Machine-learning estimates for real and hypothetical materials.

Formula; Theory; Remark; Result
amorphous Si70Al17Sc13 oxynitride with 23% N; an ML model of a learned potential; -; mass density (ρ) 2.7 g cm⁻³
51.5SiO₂·17La₂O₃·31.6ZrO₂ glass; ML-r2SCAN with HSE06's shift; "a learned potential made the glass; this method failed a lab check"; estimated optical band gap (Tauc) 5.7 eV